Machine-learning estimates, not calculations

| Formula | Space group | System | Functional | Remark | Result |
|---|---|---|---|---|---|
| monoclinic ZrO2 | - | indium–lutetium defect pair (In_{Zr}–Lu_{Zr}) | ML-predicted HSE06 hybrid DFT | shallow levels aren't counted | transition level (0/2−) above Ev 1.17 eV |
| alpha-Al2O3 | - | hafnium–lithium defect pair (Hf_{Al}–Li_{i}) | surrogate HSE06 hybrid DFT | shallow levels aren't counted | acceptor level (0/1−) below Ec 0.81 eV |
| diamond cubic Si | Fd-3m | lattice vacancy adjacent to vanadium at an interstitial site | estimated HSE06 hybrid DFT | - | E_bind (Vac_{Si}′ + vanadium_{i}• -> (Vac_{Si}-vanadium_{i})×, positive if bound) 2.79 eV |
| β-Ga2O3 | C2/m | calcium–vacancy defect pair (Ca_{Ga}–Vac_{O}) | estimated HSE06 hybrid DFT | shallow levels aren't counted | transition level (1+/1−) above Ev 3.27 eV |
| 3C-SiC | F-43m | chlorine–chlorine defect pair (Cl_{C}–Cl_{C}) | ML-HSE06 hybrid DFT | shallow levels aren't counted | transition level (6+/4+) above Ev 0.26 eV |
| Sc2O3 | Ia-3 | copper diffusing interstitially, bixbyite, 2+ charge state | ML-HSE06 hybrid DFT | - | migration barrier 1.1 eV |
| CaF2 | Fm-3m | sodium–tellurium defect pair (Na_{Ca}–Te_{F}) | ML-estimated HSE06 hybrid DFT | shallow levels aren't counted | triple donor level (3+/2+) above Ev 1.47 eV |
| 2H-WSe2 | - | calcium–vacancy defect pair (Ca_{W}–Vac_{W}) | surrogate HSE06 hybrid DFT | shallow levels aren't counted | triple acceptor level (2−/3−) above Ev 1.3 eV |